| compound | functional | remark | Schottky barrier to the conduction band [eV] |
|---|---|---|---|
| 6H-SiC(0001)–MoN interface | ML-r2SCAN with HSE06 band edges | this method failed a lab check | 1.12 |
| In2AsP(001)–MoRh3 interface | ML-r2SCAN with HSE06 band edges | this method failed a lab check | 0.06 |
| Cu2Sb on ZnO(000-1) | ML-r2SCAN with HSE06 band edges | this method failed a lab check | 0.43 |
| SiGe(110)–Gd3Si5 interface | ML-r2SCAN with HSE06 band edges | this method failed a lab check; 4f levels left out | 0.67 |